Machine-learning estimates for possibly hypothetical materials (not calculations):

We ran ML-HSE on Th3Zr2H3I9Cl3 (P4/mmm) and found that its estimated E_gap is 0.73 eV. When TiNbO3N (P21/c) is calculated with ML-HSE, the estimated E_gap is 2.84 eV. We ran ML-HSE on Rh5S8 (C2/c) and found that its estimated E_gap is 0.00 eV. We ran ML-HSE on C12H16AgBF4N4O2 (P-4) and found that its estimated E_gap is 5.25 eV. When La12Mg2Ge4B2S31 (P3) is calculated with ML-HSE, the estimated E_gap is 2.82 eV. We ran ML-HSE on ScTiSbO6 (P2_12_12) and found that its estimated E_gap is 4.35 eV. When Sr2YAgCu2O7 (Ima2) is calculated with ML-HSE, the estimated E_gap is 0.54 eV. When WOBr4 (I4) is calculated with ML-HSE, the estimated E_gap is 1.77 eV.